Approximate values from a learned model:

formula, symmetry, case, theory, remark, result
monoclinic B1 Hf1 In1 O8 Th2, #4, -, ML-r²SCAN, -, hole effective mass mp* 1.99 mₑ
RbCrF6, R-3, -, ML-r²SCAN, -, electron effective mass m* 16.0 mₑ
"YNi/silicon(001) metal-semiconductor junction, with segregated Ag", -, -, ML-r2SCAN with HSE06 band edges, this method failed a lab check, n-SBH 0.29 eV
Cd4Te3Se, Pmm2, S on Se's site, "an ML model of the study of a defect (r2SCAN+rVV10, against HSE06's band edges, with one trapped carrier's self-interaction removed)", further charges may be stable, mid-gap defect formation energy in the most favourable chemical-potential limit 0.06 eV
monoclinic Bi1 Rb1 Sn1 Te3, #11, -, ML-r2SCAN+rVV10, -, heat of formation -0.56 eV per atom
Na3Sc3TeS8, R-3m, -, ML-r2SCAN+rVV10, -, hole effective mass mp* 0.96 mₑ
trigonal Ge1 Hf1 S2, #156, -, ML-r2SCAN+rVV10, -, plasma frequency ωp 3.98 eV
CdS0.8125Se0.1875/Zn0.375Cd0.625Se on Hg0.6875Zn0.3125Se(001), -, -, ML-HSE06 + spin-orbit coupling, this method failed a lab check, valence band offset ΔEv (positive if lower in Zn0.375Cd0.625Se) -0.37 eV
tetragonal Al1 Hg2 Li1 Te4, #138, for T = 300 K, ML-r2SCAN+rVV10, -, lattice thermal conductivity without isotope scattering 0.67 W/m-K
monoclinic Sb1 Sn1 Zn6, #10, -, ML-r²SCAN, -, plasma frequency ωp 7.18 eV
amorphous Bi92La8 oxide, -, -, ML-r2SCAN with HSE06's shift, a learned potential made the glass; this method failed a lab check, estimated Tauc-plot optical bandgap 2.95 eV
orthorhombic Cs3BH13C7N18, #19, -, ML-r2SCAN+rVV10, -, hole effective mass mp* 20.7 mₑ
tetragonal Mn2 Rh4 Sb4 Ta1, #123, -, ML-r²SCAN, -, bulk modulus B0 123 GPa
Ti4MnAg3, P-6m2, -, ML-r²SCAN, -, modulus of rigidity (G) 38.6 GPa
platinum manganese (110)/indium sulfide (001) interface, -, -, ML-r2SCAN+rVV10, this method failed a lab check, interfacial work of separation 1.55 J/m²
rhombohedral Nb1 Ta4 V12, #166, "Nb–Ta exchange defect, charge: 0", ML-r²SCAN, -, energy required to interchange two atoms on nearby lattice sites -0.23 eV